# Approximate values from a learned model for real and hypothetical materials (not calculations)

formula; symmetry; functional; remark; result
CaSc6Al2Si5; C2; ML-DFT (PBEsol); -; shear modulus 58 GPa
(210)-oriented Ir₄Se surface; #114; ML-r²SCAN+rVV10; -; work function 5.0 eV
Cd₀.₁₈₇₅Mg₀.₈₁₂₅S/GaAs heterostructure, pseudomorphic on GaAs(001); -; ML-HSE06+SOC; this method failed a lab check; electron barrier from the first layer into the second -0.3 eV
(121)-oriented Mo₄Hf₃Si₄ surface; #71; ML-r2SCAN meta-GGA; -; adsorption energy of NH3 by r2SCAN -1.4 eV
Tl6SnI8; I4/m; ML-r²SCAN+rVV10; -; electron effective mass 0.4 electron masses
NaI (110)/MgSe (100); -; ML-r²SCAN+rVV10 with HSE06 band edges; -; valence offset (film less substrate) -0.9 eV
MnCaCl₂F₂; #129; ML-r²SCAN and HSE06; -; static dielectric constant 11
MnCo9Sn2O12; Pnma; ML-r²SCAN+U and HSE06; -; electronic permittivity 5.3